| Crystal | Space group | Functional | Bulk modulus K [GPa] |
|---|---|---|---|
| Mn2CoZn | Fm-3m | ML-r2SCAN meta-GGA | 121 |
| Pd3AuFe2 | No. 123 | ML-r2SCAN meta-GGA | 172 |
| AlCdP | No. 96 | ML-r2SCAN meta-GGA | 67 |
| AlTaZrC | No. 186 | ML-r2SCAN meta-GGA | 167 |
| RbSbHfTe3 | No. 183 | ML-r2SCAN+rVV10 | 30 |
| Cu2Zn3NiV4O16 | C2/m | ML-r2SCAN+U | 123 |
| ScMg2AsN4 | No. 2 | ML-r2SCAN+rVV10 | 156 |
| Pd7Sn3ZnAl21Y8 | No. 11 | ML-DFT (PBEsol) | 97 |
| In2Rh2Na | No. 127 | ML-r2SCAN meta-GGA | 107 |
| Zr3Sc4Ti5P4N8 | P3m1 | ML-r2SCAN meta-GGA | 200 |
| ZnSr4O5 | No. 31 | ML-r2SCAN meta-GGA | 90 |
| Os2IrCu3Al6 | No. 63 | ML-r2SCAN meta-GGA | 189 |
| CuZn6Al3Ti3Sc5 | No. 65 | ML-r2SCAN meta-GGA | 95 |
| Bi3Y4Sb2 | No. 47 | ML-r2SCAN+rVV10 | 62 |
| Os32YSc31 | Im-3m | ML-r2SCAN meta-GGA | 181 |
| Sn2Cd2HfO7 | No. 1 | ML-r2SCAN meta-GGA | 133 |
| CuLi5F8 | No. 166 | ML-r2SCAN meta-GGA | 64 |
| Sr5Si2N6 | No. 12 | ML-r2SCAN meta-GGA | 86 |
| Pd4Zr3Mg | No. 139 | ML-r2SCAN meta-GGA | 136 |
| Pb15Sn16SeO48 | P1 | ML-r2SCAN meta-GGA | 109 |
| Mn2Co2Tc5Ge2 | P-6m2 | ML-r2SCAN meta-GGA | 207 |
| AlSnBi2 | I4mm | ML-r2SCAN+rVV10 | 48 |
| ReKO4 | No. 60 | ML-r2SCAN meta-GGA | 19 |
| Zn2GeS4 | No. 51 | ML-r2SCAN meta-GGA | 46 |